Output of a DFT surrogate for possibly hypothetical materials (not simulated directly)

Compound & Symmetry & Theory & Remark & Result \\
\hline
TeS & P4/m & ML-r2SCAN+rVV10 & - & AU 5.9 \\
Ba3Si2As4 & C2/c & ML-r2SCAN+rVV10 & - & ⟨ωph⟩ 157 cm-1 \\
CuCo2(VO4)2 & P-1 & ML-HSE & - & estimated direct gap Eg^dir 2.92 eV \\
CsAgNi2F6 & P4/mmm & ML-r2SCAN+U & - & electron effective mass along c 0.67 m_0 \\
BiSb3Ru4S2 & C222 & ML-r2SCAN+rVV10 & - & spin polarization ratio at the Fermi energy (absolute value) 3.1 % \\
ScCu in contact with β-Ga2O3(001) & - & ML-r2SCAN with HSE06 band edges & this method failed a lab check & hole barrier height 4.31 eV \\
ScTi9O20 & P1 & ML-r²SCAN & - & largest principal plasma frequency 0.90 eV \\
ScFeGa4N6 & R3m & ML-GGA-PBEsol & - & spontaneous magnetization 0.001 T \\
Rb3OCl & Pnma & ML-HSE & - & electronic contribution to the polarizability 12.7 Å³ per formula unit \\
Cs2ZrAs2S6 & P-3 & ML-r2SCAN+rVV10 & - & phonon free energy Fph(1000 K) -424 meV per atom \\
HfInRu & C2/m & ML-r²SCAN & - & lowest free-carrier plasma energy 2.50 eV \\
ZnFeSi2O6 & P-1 & ML-r2SCAN+U shifted to the HSE06 gap & - & long-wavelength limit of the optical refractive index n∞ 1.73 \\